Neural-network predictions for possibly hypothetical materials (not calculations):

We ran ML-r2SCAN meta-GGA on ZnSe(110) with a ZrRu2 overlayer and found that its interface energy is 0.44 J/m². When Cd2SeTe(001) with an AuCu overlayer is calculated with ML-r2SCAN meta-GGA, the interface energy is 0.71 J/m². We ran ML-r2SCAN meta-GGA on YNbO4 in C2/m and found that its electronic permittivity is 3.97. We ran ML-r²SCAN with HSE06 band edges on InP(001) with a Cu2As overlayer (remark: this method failed a lab check) and found that its electron barrier is 0.40 eV. We ran ML-r2SCAN meta-GGA on Pa2MnO6 in I4/mmm and found that its mean electron effective mass is 4.0 electron masses. We ran ML-r²SCAN+rVV10 on Te-Si-S glass (34 at.% Si and 5 at.% S, balance Te) (remark: a learned potential made the glass) and found that its density is 4.19 g/cm³. We ran ML-RPBE on the (21-30) surface of SrPd2Co3 in P6/mmm and found that its adsorption energy of C by RPBE is 2.04 eV. We ran ML-r²SCAN with HSE06's shift on magnesium niobium oxide glass (Mg0.85Nb0.15O1.225) (remark: a learned potential made the glass; this method failed a lab check) and found that its estimated Tauc gap is 4.45 eV.